Estimated by a model fitted to DFT

Zr3O (10-11) (R-3c) grown on Pd4Se (100) (P-421c) by ML-r²SCAN+rVV10 -> separation work 4.66 J m-2